# Neural-network predictions for known or invented materials (not simulated directly)

WCrK2C3N3 (space group #4) by ML-DFT-r2SCAN -> hole effective mass 1.67 m_0
CrAlGa2Se6 (space group #2) by ML-HSE06 with spin-orbit coupling where it matters, averaged at 300 K, over all directions -> average hole effective mass (HSE06) 0.92 m_0
ZrSr7N6 (space group #60) by ML-DFT-r2SCAN -> hole effective mass 6.9 m_0
BiTbTe3 (space group #160) by ML-r²SCAN+rVV10 -> hole effective mass 0.56 m_0
K3TlP2O8 (space group #12) by ML-DFT-r2SCAN -> hole effective mass 3.5 m_0
SnTiLu4P2O14 (space group #147) by ML-DFT-r2SCAN -> hole effective mass 7.6 m_0
InKCs2F6 (space group #225) by ML-DFT-r2SCAN -> hole effective mass 8.5 m_0
Gd7VO7N5 (space group Cm) by ML-DFT-r2SCAN -> hole effective mass 6.4 m_0
Bi3Ag2Na10Ba3O17 (space group #6) by ML-DFT-r2SCAN -> hole effective mass 8.0 m_0
InV3TaLi3O13 (space group #63) by ML-DFT-r2SCAN -> hole effective mass 3.9 m_0
Cu2Y2O5 (space group #6) by ML-r²SCAN+U -> hole effective mass 4.5 m_0
AlYO2Se (space group #99) by ML-DFT-r2SCAN -> hole effective mass 0.80 m_0